Task: estimate the ML model of the study of a defect (r²SCAN+rVV10, against HSE06's band edges, with one trapped carrier's self-interaction removed) result for B replacing Si in orthorhombic Be2Br4S2Si (space group Fdd2, orthorhombic) (remark: further charges may be stable).
Answer: defect formation energy for a midgap Fermi level, minimized over the allowed atomic chemical potentials 0.7 eV

Q: What does ML-r²SCAN with HSE06 band edges give for substitutional Ga in cubic Ge (space group Fd-3m, cubic) (under the most favorable growth conditions for the defect) (remark: further charges may be stable)?
A: The energy of defect formation with the Fermi level at the gap centre is 0.0 eV.

Q: What does ML-r²SCAN with HSE06 band edges give for Nb replacing Al in tetragonal AlLiMg2Te4 (space group I-4, tetragonal) (under the most favorable growth conditions for the defect) (remark: further charges may be stable)?
A: The energy of defect formation with the Fermi level at the gap centre is 1.7 eV.

Q: What does ML-r²SCAN with HSE06 band edges give for F replacing O in rhombohedral AlCuO2 (space group R-3m, rhombohedral) (under the most favorable growth conditions for the defect) (remark: further charges may be stable)?
A: The energy of defect formation with the Fermi level at the gap centre is 2.5 eV.

Task: estimate the ML-r²SCAN+rVV10 with HSE06 band edges result for In replacing K in monoclinic Al2As3K3 (space group P21/m, monoclinic) (under the most favorable growth conditions for the defect) (remark: further charges may be stable).
Answer: energy of defect formation with the Fermi level at the gap centre 1.2 eV

Task: estimate the ML model of the study of a defect (r²SCAN, against HSE06's band edges, with one trapped carrier's self-interaction removed) result for a Rh interstitial defect in orthorhombic Al2O4Sn (space group Ama2, orthorhombic) (remark: further charges may be stable).
Answer: defect formation energy for a midgap Fermi level, minimized over the allowed atomic chemical potentials 3.4 eV

Q: What does ML-r²SCAN+rVV10 with HSE06 band edges give for Ge replacing P in hexagonal In2P2Sr (space group P63/mmc, hexagonal) (under the most favorable growth conditions for the defect) (remark: further charges may be stable)?
A: The energy of defect formation with the Fermi level at the gap centre is 0.0 eV.

Task: estimate the ML model of the study of a defect (r²SCAN+rVV10, against HSE06's band edges) result for C replacing Te in orthorhombic ordered SrTe0.25Se0.75 (space group Pmm2, orthorhombic) (remark: further charges may be stable).
Answer: defect formation energy for a midgap Fermi level, minimized over the allowed atomic chemical potentials 3.3 eV

Q: What does ML-r²SCAN+rVV10 with HSE06 band edges give for Bi replacing Ba in tetragonal Ba2P2Se3Te3 (space group I4, tetragonal) (under the most favorable growth conditions for the defect) (remark: further charges may be stable)?
A: The energy of defect formation with the Fermi level at the gap centre is 0.9 eV.

Q: What does ML-r²SCAN with HSE06 band edges give for a vacant O site in cubic O3SrZr (space group Fd-3m, cubic) (under the most favorable growth conditions for the defect) (remark: further charges may be stable)?
A: The energy of defect formation with the Fermi level at the gap centre is -1.6 eV.

Q: What does an ML model of the study of a defect (r²SCAN, against HSE06's band edges) give for a H interstitial defect in cubic Cr12GeO20 (space group I23, cubic) (remark: further charges may be stable)?
A: The defect formation energy for a midgap Fermi level, minimized over the allowed atomic chemical potentials is 1.0 eV.

Task: estimate the ML model of the study of a defect (r²SCAN, against HSE06's band edges) result for Al replacing Mg in trigonal ordered Mg0.125Zn0.875O (space group P3m1, trigonal) (remark: further charges may be stable).
Answer: defect formation energy for a midgap Fermi level, minimized over the allowed atomic chemical potentials -1.2 eV

Q: What does ML-r²SCAN with HSE06 band edges give for Ca on Dy's site in DyPt3SeF13 (space group P63/mmc) (in the growth that favours it most) (remark: further charges may be stable)?
A: The energy of defect formation with the Fermi level at the gap centre is -0.1 eV.

Q: What does ML-r²SCAN with HSE06 band edges give for a vacant Mg site in monoclinic Mg15Se11Te4 (space group P21, monoclinic) (under the most favorable growth conditions for the defect) (remark: further charges may be stable)?
A: The energy of defect formation with the Fermi level at the gap centre is 1.8 eV.

Q: What does ML-r²SCAN+rVV10 with HSE06 band edges give for Ge replacing Bi in orthorhombic Bi2O5Zr (space group Fdd2, orthorhombic) (under the most favorable growth conditions for the defect) (remark: further charges may be stable)?
A: The energy of defect formation with the Fermi level at the gap centre is 1.5 eV.

Task: estimate the ML-r²SCAN+rVV10 with HSE06 band edges result for Ca on the Hf site in tetragonal CaCdHfS4 (space group P4122, tetragonal) (under the most favorable growth conditions for the defect) (remark: further charges may be stable).
Answer: energy of defect formation with the Fermi level at the gap centre 1.5 eV

Task: estimate the ML model of the study of a defect (r²SCAN, against HSE06's band edges) result for C on O's site in Mg16Hf7ZrO32 (space group C2/m) (remark: further charges may be stable).
Answer: defect formation energy for a midgap Fermi level, minimized over the allowed atomic chemical potentials 3.9 eV

Task: estimate the ML-r²SCAN with HSE06 band edges result for Li replacing Mg in orthorhombic ordered Mg0.5Zn0.5Se (space group Pna21, orthorhombic) (under the most favorable growth conditions for the defect) (remark: further charges may be stable).
Answer: energy of defect formation with the Fermi level at the gap centre 0.0 eV

Q: What does ML-r²SCAN with HSE06 band edges give for Ca on the Zr site in rhombohedral Ca2S16Zr7 (space group R-3, rhombohedral) (under the most favorable growth conditions for the defect) (remark: further charges may be stable)?
A: The energy of defect formation with the Fermi level at the gap centre is 1.7 eV.

Q: What does ML-r²SCAN with HSE06 band edges give for Y replacing Ca in garnet-type Ca3In2O12Si3 (under the most favorable growth conditions for the defect) (remark: further charges may be stable)?
A: The energy of defect formation with the Fermi level at the gap centre is -0.5 eV.

Task: estimate the ML model of the study of a defect (r²SCAN, against HSE06's band edges) result for a H interstitial defect in rhombohedral AlAsGaSb (space group R3m, rhombohedral) (remark: further charges may be stable).
Answer: defect formation energy for a midgap Fermi level, minimized over the allowed atomic chemical potentials 1.7 eV

Q: What does an ML model of the study of a defect (r²SCAN+rVV10, against HSE06's band edges) give for a Ni interstitial defect in orthorhombic Ge8SZn (space group Imm2, orthorhombic) (remark: further charges may be stable)?
A: The defect formation energy for a midgap Fermi level, minimized over the allowed atomic chemical potentials is 1.8 eV.

Task: estimate the ML model of the study of a defect (r²SCAN+rVV10, against HSE06's band edges) result for a H interstitial defect in hexagonal CuS7SiSm3 (space group P63, hexagonal) (remark: further charges may be stable).
Answer: defect formation energy for a midgap Fermi level, minimized over the allowed atomic chemical potentials 1.8 eV

Task: estimate the ML-r²SCAN with HSE06 band edges result for K replacing Ba in triclinic BaGe7P10 (space group P1, triclinic) (under the most favorable growth conditions for the defect) (remark: further charges may be stable).
Answer: energy of defect formation with the Fermi level at the gap centre 0.5 eV

Task: estimate the ML-r²SCAN with HSE06 band edges result for Sr on Te's site in Sr10Te4S13 (space group Cm) (in the growth that favours it most) (remark: further charges may be stable).
Answer: energy of defect formation with the Fermi level at the gap centre 1.7 eV

Task: estimate the ML model of the study of a defect (r²SCAN+rVV10, against HSE06's band edges, with one trapped carrier's self-interaction removed) result for Eu replacing Cd in rhombohedral AlAsCdSe (space group R3m, rhombohedral) (remark: further charges may be stable).
Answer: defect formation energy for a midgap Fermi level, minimized over the allowed atomic chemical potentials 1.8 eV

Task: estimate the ML-r²SCAN with HSE06 band edges result for Mg replacing Cu in hexagonal CuInO2 (space group P63/mmc, hexagonal) (under the most favorable growth conditions for the defect) (remark: further charges may be stable).
Answer: energy of defect formation with the Fermi level at the gap centre 2.0 eV

Task: estimate the ML-r²SCAN+rVV10 with HSE06 band edges result for Ho replacing Zn in tetragonal AgGaTe4Zn2 (space group I-42m, tetragonal) (under the most favorable growth conditions for the defect) (remark: further charges may be stable).
Answer: energy of defect formation with the Fermi level at the gap centre 1.7 eV

Q: What does ML-r²SCAN with HSE06 band edges give for a vacant Rh site in monoclinic Ba4O7Rh2 (space group P21/c, monoclinic) (under the most favorable growth conditions for the defect) (remark: further charges may be stable)?
A: The energy of defect formation with the Fermi level at the gap centre is 0.2 eV.

Q: What does ML-r²SCAN with HSE06 band edges give for N replacing O in cubic Bi3O8Re (space group I213, cubic) (under the most favorable growth conditions for the defect) (remark: further charges may be stable)?
A: The energy of defect formation with the Fermi level at the gap centre is 2.9 eV.

Q: What does an ML model of the study of a defect (r²SCAN, against HSE06's band edges) give for interstitial H in MgAl2O4 (space group Fd-3m) (remark: further charges may be stable)?
A: The defect formation energy for a midgap Fermi level, minimized over the allowed atomic chemical potentials is 2.2 eV.

Task: estimate the ML-r²SCAN with HSE06 band edges result for a vacant O site in monoclinic Mo2Ni3O9 (space group P21/m, monoclinic) (under the most favorable growth conditions for the defect) (remark: further charges may be stable).
Answer: energy of defect formation with the Fermi level at the gap centre 1.9 eV